# Values estimated by a neural network for real and hypothetical materials (not first-principles results)

When YTa4Mo5 (P4/mmm) is calculated with ML-r²SCAN, the elastic stiffness constant C13 is 125 GPa. When FrLiZnPo2 (I-4m2) is calculated with ML-r²SCAN+SOC, the valence-band spin-splitting coefficient α is 0.2475 eV Å.